Cs2NpSrSe4 in P2/m, #10 was studied in ML-r2SCAN+rVV10, where its calculated density equals 5.47 g/cm3. Within ML-r2SCAN meta-GGA, RbSc2Cu3Se5 in P42/mmc is found to have a calculated density of 5.25 g/cm3. Zr2Ag4TeWO12 in Ccc2, #37 was studied in ML-r2SCAN+rVV10, where its calculated density equals 7.32 g/cm3. rubidium hexafluoroantimonate in R-3, #148 was studied in ML-r2SCAN+rVV10, where its calculated density equals 4.25 g/cm3. Within ML-r2SCAN meta-GGA, Sc3HfZrCN4 in I4mm, #107 is found to have a calculated density of 6.65 g/cm3. Within ML-r2SCAN meta-GGA, Au3InF in P2_1, #4 is found to have a calculated density of 13.3 g/cm3. Bi6Mo2O15 in P1, #1 was studied in ML-r2SCAN+rVV10, where its calculated density equals 7.99 g/cm3. Cs4Fe2CuAgI12 in P2_1/c, #14 was studied in ML-r2SCAN+U+rVV10, where its calculated density equals 4.83 g/cm3.